ML estimates for possibly hypothetical materials (not calculations).

formula; method; remark; result
Al0.375Ga0.625As/Al0.4375Ga0.5625As0.4375Sb0.5625 heterojunction, (110) orientation, at the in-plane lattice constant of GaAs; ML-HSE06+SOC; this method failed a lab check; valence-band edge of Al0.375Ga0.625As above that of Al0.4375Ga0.5625As0.4375Sb0.5625 -0.79 eV
Mg0.3125Cd0.0625Zn0.625O/In0.0625Al0.6875Ga0.25N heterojunction, (10−10) orientation, at the in-plane lattice constant of ZnO; ML-HSE06+SOC; this method failed a lab check; valence-band edge of Mg0.3125Cd0.0625Zn0.625O above that of In0.0625Al0.6875Ga0.25N 0.09 eV